Surrogate-model predictions

R-3m PdCoO2 (01-12) on top of Immm RbO (011) by ML-estimated r2SCAN+rVV10 (remark: this method failed a lab check: work of separation) → work of separation (WoS) 0.53 J/m^2
Fm-3m TaN (100) on top of P6_3/mcm Hf5Ge3 (10-10) by ML-estimated r2SCAN+rVV10 → work of separation (WoS) 3.48 J/m^2
Pm-3m TaIr3 (110) on top of R-3 MgTiO3 (01-12) by ML-estimated r2SCAN+rVV10 (remark: this method failed a lab check: work of separation) → work of separation (WoS) 2.18 J/m^2
P6_3/mmc ZrNi3 (10-10) on top of P6_3/mmc Hf (0001) by ML-estimated r2SCAN+rVV10 → work of separation (WoS) 4.86 J/m^2
Pm-3n Nb3Pt (111) on top of Pmn2_1 AgCu2PS4 (010) by ML-estimated r2SCAN+rVV10 (remark: this method failed a lab check: work of separation) → work of separation (WoS) 3.38 J/m^2
C2/m CoGe (110) on top of Pbam Ti9Se2 (010) by ML-estimated r2SCAN+rVV10 → work of separation (WoS) 2.76 J/m^2
P6_422 TaSi2 (10-10) on top of Pnma PbBr2 (100) by ML-estimated r2SCAN+rVV10 (remark: this method failed a lab check: work of separation) → work of separation (WoS) 1.14 J/m^2
Pm-3m Cu3Au (111) on top of F-43m NiMnSb (111) by ML-estimated r2SCAN+rVV10 → work of separation (WoS) 2.8 J/m^2
Fm-3m Rh (110) on top of Pm-3m PrHg (110) by ML-estimated r2SCAN+rVV10 → work of separation (WoS) 4.11 J/m^2
Pm-3m RuAl (110) on top of Fm-3m CaO (100) by ML-estimated r2SCAN+rVV10 (remark: this method failed a lab check: work of separation) → work of separation (WoS) 1.09 J/m^2
I4/mcm Nb5Si3 (100) on top of I4/mmm MoSi2 (001) by ML-estimated r2SCAN+rVV10 → work of separation (WoS) 3.96 J/m^2
Fd-3m YIr2(111) on I4/mmm In(101) by ML-estimated r2SCAN+rVV10 → work of separation (WoS) 3 J/m^2
R-3c AlF3 (10-14) on top of F-43m Li2AgSb (110) by ML-estimated r2SCAN+rVV10 → work of separation (WoS) 1.03 J/m^2
P-6m2 MoP (10-11) on top of P6_3/mcm Y5Ge3 (10-10) by ML-estimated r2SCAN+rVV10 → work of separation (WoS) 3.39 J/m^2
P4_2/mnm RuO2 (101) on top of Imm2 Cu2GeTe3 (010) by ML-estimated r2SCAN+rVV10 → work of separation (WoS) 0.69 J/m^2
Cmmm Ta5B6(010) on Fm-3m HgF2(110) by ML-estimated r2SCAN+rVV10 (remark: this method failed a lab check: work of separation) → work of separation (WoS) 2.84 J/m^2